Calculated results with some random noise added

Q: What does approximate HSE06 give for Lu occupying one Hf site adjacent to La substituting for Hf in monoclinic HfO2 (P21/c) (remark: the host may rearrange around La_Hf–Lu_Hf(+2); the host may rearrange around La_Hf–Lu_Hf(+1))?
A: The transition level above valence band (+2/+1) is 0.45 eV.